Estimates, from a fitted model

For each compound: ML-estimated dielectric constant; ML-estimated highest Raman-active frequency [cm⁻¹]; ML-estimated heat of formation [eV per atom]
LaMo0.03W0.97N3 is 42, 890, -1.1
SiO1.92Br0.08 (No. 92) is 4.5, 1200, -3.1
RbBC is 11, 1300, -0.02
Ba3FeSi0.2Ir1.8O8.5 is 20, 740, -2.2
LiSbZnO4 is 10, 740, -1.9
Sn2Dy2BaO8 is 17, 730, -3.0
CsK2YbP0.5V1.5O8 is 11, 1000, -2.8
Au2Ba5O8 is 15, 580, -2.2
MnSrN2O5 (No. 14) is 7.2, 1300, -1.3
Pb4CrMn2Cl2O10 is 20, 870, -1.6
PbTi2CaO6 is 410, 810, -3.0
La0.39Cu0.61MnO3 is 20, 650, -2.1
HgTb3GeO7 is 15, 760, -3.0
KNaO4W is 5.8, 930, -2.3
NaTi2P3O12 is 12, 1200, -2.8
TaNdKNaO5 (No. 129) is 16, 790, -3.0
SnZrBaSe5 is 23, 270, -1.3
IrMgCl6 is 5.2, 420, -1.1
LaH23C4N6F4O10 is 4.9, 3600, -1.1
Nb2Ba5Sb2O15 is 24, 830, -2.8
Ga2NiTiO6 is 18, 750, -2.3
ZnNa2Se2O8 is 7.6, 940, -1.4
Mg1.8Bi0.198La0.022GeO4 is 10, 850, -2.5
AgTa0.44Nb0.56O3 is 400, 800, -2.1
Mn2RuO6 is 24, 760, -1.6
PrZn7O12 is 13, 720, -1.6
Bi3ScSr4O10 is 24, 680, -2.5
K4NbNi2F13 is 6.4, 600, -3.0
Ca0.32Sr0.68TiGeO5 is 46, 890, -2.9
ErHfTiNbS8 is 35, 410, -1.6
Cr2Na2B2SeO10 (No. 14) is 7.5, 1200, -2.1
NdCI2O6F2 is 8, 1300, -1.8